Estimates, from a fitted model

Columns: ML-estimated band gap [eV]; ML-estimated Debye θ [K]
Sr$_{2}$ZnFe$_{2}$(PO)$_{2}$ (I4/mmm, No. 139): 0.76 331
Pd$_{0.25}$Cd$_{0.75}$I$_{2}$O$_{6}$: 2.32 223
ScCF$_{7}$: 8.73 304
SrLi$_{2}$GeSe$_{4}$: 2.54 237
TmSr$_{0.1}$Mo$_{0.9}$O$_{4}$F: 3.69 343
CaGe$_{4}$P$_{4}$: 1.20 349
Bi$_{2}$IBr$_{0.99}$Cl$_{0.01}$O$_{2}$: 1.84 158
Ge0.8Sn0.2S: 1.45 253
BaSb$_{4}$TeSe$_{2}$S$_{4}$: 1.16 192
Cs(MoF$_{3}$)$_{2}$: 3.66 226
TeSnCuF (P4/nmm, No. 129): 1.10 178
Gd$_{0.4}$Ho$_{0.6}$N: 1.41 453
Hf$_{0.2}$Ti$_{0.8}$Se$_{2}$: 0.09 224
Tl$_{2}$FeO$_{4}$: 1.87 243
Cl$_{12}$IInSi$_{3}$Te: 3.22 151
Na$_{2}$Mo$_{4}$O$_{13}$: 3.22 330
Tl$_{2}$GaBiTe$_{4}$: 0.48 135
CsHgI0.3Br2.7: 2.75 122
BaHgGeTe$_{4}$: 1.20 140
Eu$_{3}$Ge$_{1.95}$Si$_{0.05}$Ag$_{2}$Se$_{8}$: 2.00 186
Lu(GaS$_{2}$)$_{3}$: 2.95 280
LiNaO: 4.94 631
In$_{0.09}$Al$_{0.91}$N: 5.05 832
Hf₃Ni₃TeAu₆O₂₁: 2.09 316
MnSn$_{0.92}$Ba$_{0.08}$B$_{2}$O$_{6}$: 3.67 548
GaP$_{0.2}$Sb$_{0.8}$: 0.87 291
BaBeSnP$_{2}$Se$_{7}$: 2.18 187
InTeRu: 0.39 227
Bi$_{0.73}$Sb$_{1.27}$S$_{3}$: 1.41 204
SrMg$_{2}$Sc$_{3}$O$_{8}$: 5.49 598
PrCdAsS (P4/nmm, No. 129): 1.43 265
TlCS$_{2}$: 2.63 148